AlCo₅ in F4̄3m was studied in ML-r2SCAN meta-GGA, where its reflectivity at 550 nm equals 60.6 %.
AuGeSe₂ in R3̄m was studied in ML-r2SCAN meta-GGA, where its resistivity–mean free path product along the worst axis equals 15.2 ×10⁻¹⁶ Ω m².
Within ML-r2SCAN meta-GGA, MgSc₅Mn₂Zn₂ in P4/mmm is found to have a reflectivity at 650 nm of 50.1 %.
In3MgZn8 in R3m was studied in ML-r2SCAN meta-GGA, where its average elastic wave velocity vm equals 1.72 km/s.
Within ML-r2SCAN meta-GGA, Sr3Ti2O7 in I4/mmm is found to have a r2SCAN Eg w/o SOC of 2.37 eV.
Ra₂CdAl₂As₄ in C2/m (at 300 kelvin) was studied in ML-r²SCAN+rVV10, where its percentage contribution of tunneling to thermal conductivity equals 8.2.
Within ML-HSE06 + SOC, the In₀.₁₂₅Ga₀.₈₇₅As₀.₃₁₂₅Sb₀.₆₈₇₅–Al₀.₉₃₇₅In₀.₀₆₂₅As heterointerface (substrate: InP(001)) is found to have a predicted Eg(In₀.₀₆₂₅Al₀.₉₃₇₅As) of 1.67 eV.
Within ML-r²SCAN shifted to the HSE06 gap, strontium selenate in Cmcm is found to have a lowest photon energy with direct absorption coefficient α_dir ≥ 10 μm⁻¹ of 7.17 eV.
Within ML-r²SCAN+U, Sr2CoBaO6 in P4/mmm is found to have an imaginary dielectric function ε2 (interband only) at 3 eV of 3.55.
Within ML-r2SCAN meta-GGA, Mg₆Si₁₂NiIr₃ in R3m is found to have a smallest principal plasma frequency of 2.17 eV.
ErNi₃B₂ in P6/mmm was studied in ML-r2SCAN meta-GGA, where its ε1 at 633 nm equals -5.3.
Within ML-r²SCAN+U, WMo₂O₇ in P2₁2₁2₁ is found to have a magnetic moment of 0.001 μB per atom.